Estimates for ideal, clean interfaces

Formula	Theory	Work of separation [J/m²]
cubic ScB₁₂(111) with a cubic Ir(111) overlayer	ML-estimated r2SCAN+rVV10	5.5
orthorhombic MoP₂(111) with a CsCl-type TbZn(110) overlayer	ML-estimated r2SCAN+rVV10	2.9
tetragonal NbAs(001) with a β-W(100) overlayer	ML-estimated r2SCAN+rVV10	6.2
tetragonal Ti₄O₅(100) with a CsCl-type LiTl(100) overlayer	ML-estimated r2SCAN+rVV10	1.6